Estimates, from a fitted model

ML-estimated thermal conductivity λ [W/(m K)]:
Cd3FeAgHgS6 is 1.03
AgYS₂ is 1.17
CsAl3Ni2O7 is 4.13
NaNdZrO₄ is 2.39
CuH4IO4 is 1.75
Fe₂S₄O₁₁ is 2.93
BaS₂O₇ is 1.60
Sc0.2Yb1.8Ge2O7 is 3.74
LiY₀.₈Lu₀.₂F₄ is 4.51
TeIrSb is 8.0
Zn₀.₂Mg₀.₈Se (P6₃mc, No. 186) is 4.09
HfMn4As2 is 3.34
Li4Ta3Br is 15.9
Al₀.₂₇B₀.₇₃N is 40.7
KPr₂NbO₆ is 1.61
Bi₂Te₀.₇₃Se₂.₂₇ is 1.00